Crystal & Functional & Remark & Result \\
\hline
amorphous Dy$_2$Si$_2$O$_7$/monolayer WSe$_2$ & ML-r²SCAN with hybrid band edges & a learned potential made the glass; this method failed a lab check; 4f levels left out & conduction band offset (Dy$_2$Si$_2$O$_7$ minus WSe$_2$) 2.15 eV \\
amorphous ErNO$_4$/monolayer WSe$_2$ & ML-r²SCAN with hybrid band edges & a learned potential made the glass; this method failed a lab check; 4f levels left out & conduction band offset (ErNO$_4$ minus WSe$_2$) 0.87 eV \\
amorphous Al$_{0.8}$Si$_{0.2}$N$_{1.07}$/InGaSb$_2$ & ML-r²SCAN with hybrid band edges & a learned potential made the glass; this method failed a lab check & conduction band offset (Al$_{0.8}$Si$_{0.2}$N$_{1.07}$ minus InGaSb$_2$) 2.22 eV \\
amorphous Sm$_2$Ge$_2$O$_7$/GaN & ML-r²SCAN with hybrid band edges & a learned potential made the glass; this method failed a lab check; 4f levels left out & conduction band offset (Sm$_2$Ge$_2$O$_7$ minus GaN) 1.37 eV \\
amorphous Hf$_2$Tm$_2$O$_7$/Si$_3$Ge & ML-r²SCAN with hybrid band edges & a learned potential made the glass; this method failed a lab check; 4f levels left out & conduction band offset (Hf$_2$Tm$_2$O$_7$ minus Si$_3$Ge) 2.00 eV \\
amorphous La$_2$S$_3$/GaP & ML-r²SCAN with hybrid band edges & a learned potential made the glass; this method failed a lab check & conduction band offset (La$_2$S$_3$ minus GaP) 0.79 eV \\
amorphous B$_{0.5}$Ge$_{0.5}$O$_{1.5}$N$_{0.17}$/Ge & ML-r²SCAN with hybrid band edges & a learned potential made the glass; this method failed a lab check & conduction band offset (B$_{0.5}$Ge$_{0.5}$O$_{1.5}$N$_{0.17}$ minus Ge) 2.70 eV \\
amorphous Zr$_{0.9}$Be$_{0.1}$O$_{1.9}$/monolayer MoTe$_2$ & ML-r²SCAN with hybrid band edges & a learned potential made the glass; this method failed a lab check & conduction band offset (Zr$_{0.9}$Be$_{0.1}$O$_{1.9}$ minus MoTe$_2$) 1.39 eV \\
amorphous Nb$_{0.8}$Ga$_{0.2}$O$_{2.3}$/monolayer WSe$_2$ & ML-r²SCAN with hybrid band edges & a learned potential made the glass; this method failed a lab check & conduction band offset (Nb$_{0.8}$Ga$_{0.2}$O$_{2.3}$ minus WSe$_2$) -0.31 eV \\
amorphous Sc0.8Ta0.2O1.46N0.16 on GaN & ML-r²SCAN with hybrid band edges & a learned potential made the glass; this method failed a lab check & conduction band offset (Sc$_{0.8}$Ta$_{0.2}$O$_{1.46}$N$_{0.16}$ minus GaN) 1.46 eV \\
amorphous P$_{0.6}$Al$_{0.4}$O$_{1.8}$Sc$_{0.2}$/GaN & ML-r²SCAN with hybrid band edges & a learned potential made the glass; this method failed a lab check & conduction band offset (P$_{0.6}$Al$_{0.4}$O$_{1.8}$Sc$_{0.2}$ minus GaN) 3.86 eV \\
amorphous Al$_{0.6}$Nb$_{0.4}$O$_{1.9}$/4H-SiC & ML-r²SCAN with hybrid band edges & a learned potential made the glass; this method failed a lab check & conduction band offset (Al$_{0.6}$Nb$_{0.4}$O$_{1.9}$ minus 4H-SiC) 0.14 eV \\
amorphous Y$_{0.6}$Hf$_{0.4}$O$_{1.7}$/4H-SiC & ML-r²SCAN with hybrid band edges & a learned potential made the glass; this method failed a lab check & conduction band offset (Y$_{0.6}$Hf$_{0.4}$O$_{1.7}$ minus 4H-SiC) 0.36 eV \\
amorphous Nb0.8Sn0.2O1.75N0.44 on Si & ML-r²SCAN with hybrid band edges & a learned potential made the glass; this method failed a lab check & conduction band offset (Nb$_{0.8}$Sn$_{0.2}$O$_{1.75}$N$_{0.44}$ minus Si) -0.04 eV \\
amorphous Ga0.6Y0.4O1.5 on Si & ML-r²SCAN with hybrid band edges & a learned potential made the glass; this method failed a lab check & conduction band offset (Ga$_{0.6}$Y$_{0.4}$O$_{1.5}$ minus Si) 0.45 eV \\
amorphous Ho$_{0.7}$Mg$_{0.3}$O$_{1.35}$/4H-SiC & ML-r²SCAN with hybrid band edges & a learned potential made the glass; this method failed a lab check; 4f levels left out & conduction band offset (Ho$_{0.7}$Mg$_{0.3}$O$_{1.35}$ minus 4H-SiC) -0.09 eV \\
amorphous Ga$_{0.5}$Si$_{0.5}$O$_{1.5}$N$_{0.17}$/Si$_3$Ge & ML-r²SCAN with hybrid band edges & a learned potential made the glass; this method failed a lab check & conduction band offset (Ga$_{0.5}$Si$_{0.5}$O$_{1.5}$N$_{0.17}$ minus Si$_3$Ge) 1.06 eV \\
amorphous Ti0.9Ba0.1O1.9 on GaSb & ML-r²SCAN with hybrid band edges & a learned potential made the glass; this method failed a lab check & conduction band offset (Ti$_{0.9}$Ba$_{0.1}$O$_{1.9}$ minus GaSb) 0.95 eV \\
amorphous Dy0.8Y0.2O1.5 on Si & ML-r²SCAN with hybrid band edges & a learned potential made the glass; this method failed a lab check; 4f levels left out & conduction band offset (Dy$_{0.8}$Y$_{0.2}$O$_{1.5}$ minus Si) 1.52 eV \\
amorphous Lu$_{0.9}$Ca$_{0.1}$O$_{1.45}$/4H-SiC & ML-r²SCAN with hybrid band edges & a learned potential made the glass; this method failed a lab check & conduction band offset (Lu$_{0.9}$Ca$_{0.1}$O$_{1.45}$ minus 4H-SiC) -0.11 eV \\
amorphous Al$_{0.5}$Zr$_{0.5}$O$_{1.07}$N$_{0.46}$/Ga$_2$AsP & ML-r²SCAN with hybrid band edges & a learned potential made the glass; this method failed a lab check & conduction band offset (Al$_{0.5}$Zr$_{0.5}$O$_{1.07}$N$_{0.46}$ minus Ga$_2$AsP) 0.95 eV \\
amorphous La$_{0.6}$Sm$_{0.4}$O$_{1.5}$/3C-SiC & ML-r²SCAN with hybrid band edges & a learned potential made the glass; this method failed a lab check; 4f levels left out & conduction band offset (La$_{0.6}$Sm$_{0.4}$O$_{1.5}$ minus 3C-SiC) 2.72 eV \\
amorphous Al$_{0.6}$La$_{0.4}$O$_{1.5}$/monolayer WS$_2$ & ML-r²SCAN with hybrid band edges & a learned potential made the glass; this method failed a lab check & conduction band offset (Al$_{0.6}$La$_{0.4}$O$_{1.5}$ minus WS$_2$) 2.86 eV \\
amorphous Si0.7Y0.3O1.59N0.18 on 4H-SiC & ML-r²SCAN with hybrid band edges & a learned potential made the glass; this method failed a lab check & conduction band offset (Si$_{0.7}$Y$_{0.3}$O$_{1.59}$N$_{0.18}$ minus 4H-SiC) 2.02 eV \\